Surrogate-model predictions

film of Tc (10-10) on Na (110) by ML-r²SCAN+rVV10 -> work of separation per unit area 1.52 J/m²
film of β-W (111) on NbAs (101) by ML-r²SCAN+rVV10 -> work of separation per unit area 4.6 J/m²
film of Hf (10-11) on ScGe<sub>2</sub> (021) by ML-r²SCAN+rVV10 -> work of separation per unit area 3.39 J/m²
film of PdCu<sub>3</sub> (110) on Ba<sub>3</sub>SiO<sub>5</sub> (110) by ML-r²SCAN+rVV10 (remark: this method failed a lab check: work of separation) -> work of separation per unit area 1.31 J/m²
Sr (001) bonded to O-ended delafossite-structured PtCoO<sub>2</sub> (01−11) by ML-r²SCAN+rVV10 (remark: this method has passed no lab check, and failed one on pairs that react) -> interface separation energy 2.84 J/m²
NiAl (110) bonded to C (111) (diamond type) by ML-r²SCAN+rVV10 (remark: this method failed its lab check) -> interface separation energy 1.17 J/m²
Fm-3m PtIn2(110) on Fm-3m HoTe(100) by ML-r²SCAN+rVV10 -> work of separation per unit area 1.38 J/m²
Im-3m Mo(110) on P63/mmc Be(0001) by ML-r²SCAN+rVV10 -> work of separation per unit area 4.42 J/m²
film of RbLuSe<sub>2</sub> (0001) on BaAu<sub>2</sub>P<sub>4</sub> (001) by ML-r²SCAN+rVV10 -> work of separation per unit area 0.43 J/m²
film of Pt<sub>3</sub>Si (11-1) on NaCl (100) by ML-r²SCAN+rVV10 (remark: this method failed a lab check: work of separation) -> work of separation per unit area 0.5 J/m²
film of LaRu<sub>2</sub> (100) on cubic CdSe (100) by ML-r²SCAN+rVV10 (remark: this method failed a lab check: work of separation) -> work of separation per unit area 2.08 J/m²
film of SnO<sub>2</sub> (101) on MgCN<sub>2</sub> (01-12) by ML-r²SCAN+rVV10 -> work of separation per unit area 0.72 J/m²
film of Ti<sub>2</sub>N (111) on Y<sub>2</sub>C (0001) by ML-r²SCAN+rVV10 -> work of separation per unit area 2.47 J/m²
film of TeO<sub>2</sub> (110) on BiO<sub>2</sub> (111) by ML-r²SCAN+rVV10 -> work of separation per unit area 0.93 J/m²
film of CsBr (110) on YVO<sub>4</sub> (110) by ML-r²SCAN+rVV10 -> work of separation per unit area 0.41 J/m²
Pm-3m PrHg(111) on P42/n Ag4SiO4(110) by ML-r²SCAN+rVV10 (remark: this method failed a lab check: work of separation) -> work of separation per unit area 2.8 J/m²
film of ThRh<sub>3</sub> (110) on LaMg (100) by ML-r²SCAN+rVV10 -> work of separation per unit area 4.09 J/m²
film of TiAl<sub>3</sub> (001) on WO<sub>3</sub> (001) by ML-r²SCAN+rVV10 (remark: this method failed a lab check: work of separation) -> work of separation per unit area 2.36 J/m²
film of FeAl<sub>6</sub> (111) on hexagonal La (0001) by ML-r²SCAN+rVV10 -> work of separation per unit area 2.44 J/m²
Au (111) bonded to tugarinovite-structured MoO<sub>2</sub> (−101) by ML-r²SCAN+rVV10 (remark: this method has passed no lab check, and failed one on pairs that react) -> interface separation energy 0.58 J/m²
film of ScS (100) on AlInAs<sub>2</sub> (001) [zincblende (100)] by ML-r²SCAN+rVV10 (remark: this method failed a lab check: work of separation) -> work of separation per unit area 0.76 J/m²
film of Ag<sub>2</sub>ZnSiO<sub>4</sub> (010) on tetragonal ZrO<sub>2</sub> (100) by ML-r²SCAN+rVV10 -> work of separation per unit area 1.85 J/m²
film of MoN (11-20) on YPd<sub>3</sub> (111) by ML-r²SCAN+rVV10 -> work of separation per unit area 3.42 J/m²
film of CuMnAs (100) on fcc Co (111) by ML-r²SCAN+rVV10 -> work of separation per unit area 3.45 J/m²
film of SrSb<sub>2</sub>O<sub>6</sub> (11-20) on Sr<sub>2</sub>Ge (100) by ML-r²SCAN+rVV10 -> work of separation per unit area 2.3 J/m²
film of Cr<sub>2</sub>AlC (0001) on ε-GaSe (0001) by ML-r²SCAN+rVV10 (remark: this method failed a lab check: work of separation) -> work of separation per unit area 1.42 J/m²
film of Ni (111) on Pt<sub>2</sub>Si (112) by ML-r²SCAN+rVV10 -> work of separation per unit area 3.83 J/m²
film of NbGa<sub>3</sub> (001) on Ir<sub>3</sub>Si (001) by ML-r²SCAN+rVV10 -> work of separation per unit area 5.17 J/m²
film of NbGa<sub>3</sub> (101) on PbI<sub>2</sub> (0001) by ML-r²SCAN+rVV10 (remark: this method failed a lab check: work of separation) -> work of separation per unit area 0.47 J/m²
film of HfB<sub>2</sub> (10-11) on Zr<sub>3</sub>Al<sub>3</sub>C<sub>5</sub> (0001) by ML-r²SCAN+rVV10 -> work of separation per unit area 2.93 J/m²
C2/m TaTe2(20-1) on Pm-3m LaSn3(100) by ML-r²SCAN+rVV10 -> work of separation per unit area 1.09 J/m²
film of Na<sub>3</sub>P (0001) on BeS (110) by ML-r²SCAN+rVV10 -> work of separation per unit area 0.32 J/m²